Neural-network predictions (not simulated directly).

Task: estimate the ML-DFT-HSE06 result for monoclinic H2BrF (space group P21/c).
Answer: predicted band gap 5.92 eV

Q: What does ML-r2SCAN with HSE06 band edges give for La replacing Ba in monoclinic BaW2TeO9 (space group P21) (in the growth that favours it most) (remark: further charges may be stable)?
A: The formation energy with Fermi level in mid gap is 0.19 eV.

Q: What does ML-DFT-r2SCAN give for V19Ga3Si5 (space group R3m)?
A: The plasma frequency is 1.80 eV.

Q: What does ML-DFT-HSE06 give for N2H2O4 (space group P21/c)?
A: The predicted band gap is 5.15 eV.

Q: What does ML-r2SCAN+rVV10 give for Cu(111)/Y2SiO5(001) (remark: this method failed a lab check)?
A: The work of separation is 0.91 J/m².

Q: What does ML-r2SCAN+rVV10 give for ML BiOBr in contact with NiTe2?
A: The unrelaxed work of separation is 0.24 J/m².

Q: What does ML-r2SCAN with hybrid band edges give for the In2AsP/a-Nb0.9Hf0.1O2.45 interface (remark: a learned potential made the glass; this method failed a lab check)?
A: The electron barrier is 1.65 eV.

Task: estimate the ML-DFT-r2SCAN result for tetragonal YPd6Al (space group P4/mmm).
Answer: formation energy -0.72 eV/atom